# Output of a DFT surrogate (not first-principles results)

Ti₈SrCd₇O₂₄ (I4mm)
functional: ML-DFT-r2SCAN
effective hole mass parallel to the ab plane: 1.5 m0

Fr2Cs6ZnO6F22 (I4/mmm)
functional: ML-DFT-r2SCAN
effective hole mass parallel to the ab plane: 16 m0

Y₄CaBaO₈ (R3m)
functional: ML-DFT-r2SCAN
effective hole mass parallel to the ab plane: 4 m0

H2Si2O3 (R-3)
functional: ML-r²SCAN+rVV10
effective hole mass parallel to the ab plane: 8 m0